SnReTaO₆ (P4₂nm) by ML-r2SCAN+U => CBM effective mass 5.0 m0
Al₂GeSiS₆ (Cc) by ML-r2SCAN+rVV10 => CBM effective mass 1.06 m0
Ba2GaVO6 (C2/m) by ML-r2SCAN => CBM effective mass 3.4 m0
Sr₂(BO₃)Cl (P2₁/c) by ML-r2SCAN => CBM effective mass 0.50 m0
CaCO4·2H2O (C2/c) by ML-r2SCAN+rVV10 => CBM effective mass 0.70 m0
BeGeAs₁₀P₁₄ (Pm) by ML-r2SCAN => CBM effective mass 0.50 m0
LiCuPu₂O₂Se₂ (P4̄m2) by ML-r2SCAN => CBM effective mass 6.4 m0
CaTa2InNO6 (P21) by ML-r2SCAN => CBM effective mass 0.99 m0
Cd₃Be₁₀Te₁₃ (P6₃) by ML-r2SCAN, without spin-orbit coupling, over all directions => CBM effective mass 0.59 m0
K₂LiAsO₄ (C2/m) by ML-r2SCAN+rVV10 => CBM effective mass 0.52 m0
LiFeF3 (Cmc21) by ML-r2SCAN => CBM effective mass 1.12 m0
ZrF₂ (R3m) by ML-r2SCAN+U+rVV10 => CBM effective mass 1.70 m0
C₁₁H₉FN₂O₅ (P1̄) by ML-r2SCAN+rVV10 => CBM effective mass 8.4 m0
Na2MnF6 (Fm-3m) by ML-r2SCAN+U => CBM effective mass 3.1 m0
Mg14NiMnO16 (Pmmm) by ML-r2SCAN+U => CBM effective mass 13.5 m0
Cs₂PoOF₄ (Cmcm) by ML-r2SCAN => CBM effective mass 1.75 m0
Fr₃Ce₃ZrTe₈ (R3̄m) by ML-r2SCAN+rVV10 => CBM effective mass 1.32 m0
Cr₅Sb(PO₄)₆ (P1) by ML-r2SCAN+U => CBM effective mass 9.1 m0
HNO3 (Cm) by ML-r2SCAN+rVV10 => CBM effective mass 7.0 m0
YOH (P4/nmm) by ML-r2SCAN+rVV10 => CBM effective mass 0.59 m0
SrLa₂SnO₆ (R3) by ML-r2SCAN+U => CBM effective mass 0.51 m0
KLiReH₉ (Pnma) by ML-r2SCAN => CBM effective mass 3.2 m0
CaTiCl₆ (R3̄) by ML-r2SCAN+U => CBM effective mass 6.0 m0
NaAsF₄ (P2₁) by ML-r2SCAN+rVV10 => CBM effective mass 2.31 m0